ML-HSE06 predicts that Li6Zn9N8 [P31c] has a predicted band gap of 1.4 eV. ML-r²SCAN predicts that Ge and Ru on each other's sites in Y5Zr2TaGe5Ru9 [R-3] (charge: 0) has an energy to exchange two nearby atoms of 1.5 eV. ML-r2SCAN+rVV10 gives a dilute N solute on C's site in C [P63/mmc] a heat of solution from its element of 1.0 eV. ML-r2SCAN+rVV10 predicts that melt-quenched amorphous Sb45Ga11Se32Te12 (remark: a learned potential made the glass) has a density of 5.5 g/cm³. an ML model of a dielectric-dependent hybrid+SOC predicts that the β-AlGaO3/β-Ga1.25Al0.75O3 interface (substrate: β-Al0.25In0.25Ga1.5O3(010)) (remark: this method failed a lab check) has a hole barrier from the first layer into the second of 0.0 eV. ML-r²SCAN predicts that the Ta2Si/SiGe(100) interface has an interface energy of 1.5 J/m². ML-r2SCAN+rVV10 gives trigonal Rb2PtC2(10-10)/bcc Mo(100) (remark: this method failed a lab check) a work of separation of 1.0 J/m². ML-r2SCAN+rVV10 with HSE06 band edges predicts that an As substitutional on Se (As_Se) in AgMg2AlSe4 [I-42m, #121] (growth conditions most conducive to defect formation) (remark: further charges may be stable) has a formation energy with Fermi level in mid gap of 1.6 eV.